Properties predicted by machine learning for known or invented materials.

When a (110)-oriented surface of HgSc4Te3 (P-43m, No. 215) is calculated with ML-r2SCAN+rVV10, the surface energy σ is 0.8 J/m^2. We ran ML-r2SCAN+rVV10 on a rhombohedral Ni3Se2(01-12)/cubic TiCoSb(110) stack (remark: this method failed a lab check) and found that its work of interfacial separation is 2.1 J/m^2. When a pair of Ni_Zr and Zr_Ni antisite defects in ScZrNi2 (Fm-3m, No. 225) (charge: 0) is calculated with ML-r²SCAN, the formation energy of a close antisite pair is 2.0 eV. When Ir and Lu on each other's sites in LuIrO4 (Cmmm) (charge: 0) is calculated with ML-r²SCAN, the formation energy of a close antisite pair is 2.2 eV. We ran ML-r2SCAN+U on Sc2V3O8 (P-1) (remark: without LO-TO splitting) and found that its highest-frequency Γ mode without LO–TO splitting is 695 1/cm. When a (10-1)-oriented surface of Fe3NiPd4RuPt8 (C2/m, No. 12) is calculated with ML-RPBE, the ΔE_H (RPBE) is -0.4 eV. When the (10-11) surface of Mo17NbB36 (R-3m) is calculated with ML-r²SCAN, the surface energy σ is 2.8 J/m^2. When SrAs2Cl2 (C2/m) is calculated with ML-r2SCAN+rVV10, the hole mass is 0.8 m_0. When an antimony substitutional on tellurium (SbTe) in HgIn2Te4 (I-4, No. 82) is calculated with an ML model of the study of a defect (r2SCAN+rVV10, against HSE06's band edges) (remark: further charges may be stable), the defect formation energy (DFE) with EF at the center of the band gap, under defect-favoring growth conditions is 0.8 eV. When a-Se-Ge-As-S (24 at.% Ge, 10 at.% As and 9 at.% S, balance Se) is calculated with ML-HSE06 (remark: a learned potential made the glass), the predicted band gap excluding tail states is 2.3 eV. We ran ML-HSE06 on Ta4PtC4O19 (Cmm2, No. 35) and found that its high-frequency dielectric constant ε∞ is 3.6. We ran ML-r²SCAN on a neutral strontium vacancy defect (VSr) in Na3Sr2Mn4As5 (Ima2, No. 46) (Sr-rich) and found that its ΔEf is 3.6 eV. We ran ML-r2SCAN+U on bismuth chromite (R-3c, No. 167) and found that its bulk modulus B0 is 184 GPa. We ran ML-r²SCAN on crystalline CuZn on amorphous ZrO2 with 2 O/nm² between them (remark: a learned potential made the glass; this method failed a lab check) and found that its effective metal work function is 4.5 eV. When Pnma TiSi(001) on Fm-3m MgO(100) is calculated with ML-r2SCAN+rVV10 with HSE06 band edges (remark: this method failed a lab check), the Schottky barrier height for electrons is 2.8 eV. When TaHSe2 (P-1) is calculated with ML-HSE06, the predicted bandgap energy is 1.8 eV. We ran ML-r2SCAN+rVV10 on the interface between Os(0001) and WSi2(110) (molybdenum disilicide type) (remark: this method failed a lab check) and found that its work of separation (WoS) is 5.3 J/m^2. We ran ML-r2SCAN+D4 on FrLiAl4Sb2Se4 (I-4m2, No. 119) and found that its formation enthalpy is -0.9 eV atom⁻¹. When orthorhombic Cu2GeTe3(010)/tetragonal CdZnTe2(112) [zincblende (110)] is calculated with ML-r2SCAN+rVV10 with HSE06 band edges (remark: this method failed a lab check), the Schottky barrier height for electrons is 1.0 eV. We ran ML-HSE06+SOC on the In0.625Al0.375P/AlAs interface, (110) orientation, at the in-plane lattice constant of InAs (remark: this method failed a lab check) and found that its ΔEc (AlAs relative to In0.625Al0.375P) is 0.2 eV. We ran ML-r²SCAN on a-(Al0.82Y0.18)2O3 (remark: a learned potential made the glass) and found that its formation energy E_f is -3.2 eV atom⁻¹. We ran ML-r²SCAN on ZnSe(001) covered by Sm and found that its interfacial energy per unit area (γ_int) is -3.4 J/m^2. When BaMgPt2O6 (C2/m, No. 12) (at 300 K) is calculated with ML-r²SCAN, the lattice thermal conductivity κl in the absence of isotopic disorder is 10 W/(m K). When monolayer TiS3 on WSi2(110) is calculated with ML-r2SCAN+rVV10, the work of separation without relaxation is 1.9 J/m^2.